Learned estimates of DFT results for known or invented materials (not simulated directly):

Formula	Symmetry	Case	Functional	Migration barrier [eV]
ScHoS₃	Pnma, #62	holmium hopping between interstitial positions, ion charge: 2, path: the easiest	ML-r2SCAN+rVV10 on a learned potential's paths	1.2
ZnC₂	I4/mmm, #139	zinc vacancy migration, path: the easiest	ML-r2SCAN on a learned potential's paths	0.6
NbTl₃Te₄	I4̄3m, #217	tellurium hopping between interstitial positions, path: the easiest	ML-r2SCAN+rVV10 on a learned potential's paths	0.2
MgHfO3	R-3	Mg migration by the vacancy mechanism, charge: 2, path: the easiest	ML-r2SCAN on a learned potential's paths	1.7
Sc₃B₄	Immm, #71	boron vacancy migration, path: the easiest	ML-r2SCAN on a learned potential's paths	1.9
CuGdO₂	R3̄m, #166	copper hopping between interstitial positions, ion charge: 1, path: the easiest	ML-r2SCAN on a learned potential's paths	0.4
Ag₂CuP₄O₁₂	P2₁/c, #14	silver hopping between interstitial positions, ion charge: 1, path: the easiest	ML-HSE06 on a learned potential's paths	0.5
Cd₄S₃Se	P4̄3m, #215	selenium hopping between interstitial positions, path: the easiest	ML-r2SCAN+rVV10 on a learned potential's paths	0.4